amorphous Si15Te75S10
functional: ML-r2SCAN+rVV10
remark: a learned potential made the glass
material density: 4.9 g/cm^3

amorphous Co72B19Fe9
functional: ML-r²SCAN
remark: a learned potential made the glass
material density: 8.3 g/cm^3

amorphous Y23S77
functional: ML-r2SCAN+rVV10
remark: a learned potential made the glass
material density: 3.4 g/cm^3

amorphous Hf58La31Si11 oxide
functional: ML-r2SCAN+rVV10
remark: a learned potential made the glass
material density: 7.6 g/cm^3

amorphous Ag16Se64Te20
functional: ML-r2SCAN+rVV10
remark: a learned potential made the glass
material density: 5.6 g/cm^3

amorphous Ag5Te95
functional: ML-r2SCAN+rVV10
remark: a learned potential made the glass
material density: 6.0 g/cm^3

amorphous Fe58Co23Hf11Zr8
functional: ML-r²SCAN
remark: a learned potential made the glass
material density: 8.9 g/cm^3

amorphous (ZnO)0.857(In2O3)0.086(Ga2O3)0.057
functional: ML-r2SCAN+rVV10
remark: a learned potential made the glass
material density: 5.8 g/cm^3